Predictions of a model fitted to DFT for known or invented materials

Calculations on Ba₃Ti₃O₈ (C2/m) with ML-r²SCAN+U yield a shear modulus of 78 GPa.

With ML-PBEsol, we obtain for Ni₂InSn₂As (Pmma) a shear modulus of 41.0 GPa.